Crystal & Symmetry & Case & Functional & Remark & Result \\
\hline
CuAl3P2Se2 & P-4m2 & Mn on the Cu site & ML-r²SCAN with HSE06 band edges & further charges may be stable & transition level above valence band (+1/0) 1.78 eV \\
Sr4Ga2O7 & P2_1/c & neutral Ga vacancy, gallium-rich environment & ML-r²SCAN & - & formation energy 7.20 eV \\
ScFeO3 & R-3c & - & ML-r²SCAN, quasi-harmonic to first order & - & mean linear thermal expansion at 300 K by r2SCAN 7.0 10⁻⁶/K \\
V8Mo7Ir3Rh & R3m & - & ML-r²SCAN & - & plasma frequency 3.63 eV \\
Ba3SrIrO6 & R-3c & T/K = 300 & ML-r²SCAN & - & isotopically pure lattice thermal conductivity 3.8 W/(m K) \\
P4/mmm TiAlN2 (001) [rock salt (100)] deposited on Ibam Ba2ZnSb2 (010) & - & - & ML-r²SCAN+rVV10 with HSE06 band edges & this method failed a lab check & electron barrier 0.05 eV \\
Al2Se2S & Pmn2_1 & (110) face & ML-r²SCAN & - & surface energy 0.45 J/m² \\
Ti3Y electrode on a-HfO2 & - & - & ML-r²SCAN & a learned potential made the glass & unrelaxed work of separation 3.95 J/m² \\
C6H5K2NaO7 & P-1 & - & ML-HSE06 & - & predicted band gap 6.31 eV \\
Cs3KCd2Cl8 & P-3m1 & - & ML-r²SCAN+rVV10 & - & hole mass 5.4 m_e \\
Al3Ga9Ni17Ag3Hg4 & R-3m & - & ML-r²SCAN & - & resistivity at 300 K 13.9 μΩ cm \\
P4/mbm V3B2 (110)/F-43m CdTe (110) junction & - & - & ML-r²SCAN+rVV10 & this method failed a lab check & work of separation 2.08 J/m² \\
Zr2Ru2Zn & Immm & (013) face & ML-r²SCAN & - & work function 3.92 eV \\
Cu (001) in contact with AlF3 (01−12) & - & - & ML-r²SCAN+rVV10 & this method failed a lab check & work of separation 0.43 J/m² \\
ErGa3 on top of Ge (110) & - & - & ML-r²SCAN with HSE06 band edges & this method failed a lab check; 4f levels left out & electron barrier 0.49 eV \\
C11H14BrNO3S & P-1 & - & ML-evGW0 & - & predicted band gap 6.61 eV \\
Y2PtC & P6_3/mmc & - & ML-r²SCAN+rVV10 & - & formation energy -0.72 eV per atom \\
RbIO3 & Pmn21 & temperature: 300 & ML-r²SCAN & - & mean lattice thermal conductivity with one isotope of each element at 300 K by the Boltzmann equation in r2SCAN 0.95 W/(m K) \\
Pd (110)/antimonene monolayer junction & - & - & ML-r²SCAN+rVV10 & - & unrelaxed work of separation 3.13 J/m² \\
Zn4Sb6S13 & C2/m & - & ML-HSE06 & - & predicted band gap 1.99 eV \\
P4_32_12 SiO2 (001)/P3_121 BiPO4 (10-10) & - & - & ML-r²SCAN+rVV10 with HSE06 band edges & - & valence offset (film less substrate) -1.05 eV \\
SrSn(ScO3)2 & R-3 & (01-12) face & ML-r²SCAN+U & - & ionization potential 5.68 eV \\
a-Mg0.8Sc0.2O1.1 on top of SiGe3 & - & - & ML-r²SCAN with hybrid band edges & a learned potential made the glass; this method failed a lab check & electron barrier 2.22 eV \\
Mo2FeCl10 bilayer & - & - & ML-r²SCAN+rVV10 & this method failed a lab check & work of separation 0.212 J/m² \\
Pd3Au electrode on a-Al2O3 & - & - & ML-r²SCAN & a learned potential made the glass; this method failed a lab check & effective work function 5.08 eV \\
a-Te0.75P0.17La0.08 & - & - & ML-r²SCAN with HSE06's shift & a learned potential made the glass; this method failed a lab check & predicted Tauc gap 0.66 eV \\
Ca2Au3AlGe4 & Cm & - & ML-r²SCAN & - & formation energy -0.47 eV per atom \\
TlSrAsO4 & P2_12_12_1 & T/K = 300 & ML-r²SCAN & - & isotopically pure lattice thermal conductivity 0.85 W/(m K) \\
C6H20N2O8P2 & P2_1/c & - & ML-HSE06 & - & electronic permittivity 2.33 \\
La2Zn3Sn & Fmmm & - & ML-r²SCAN & - & shear modulus 38.3 GPa \\
Pd(O2)Cl2 & C2/m & - & ML-r²SCAN+rVV10 & - & hole mass 2.86 m_e \\
Ga5ZnS4 & I4/m & - & ML-r²SCAN & - & shear modulus 27.5 GPa \\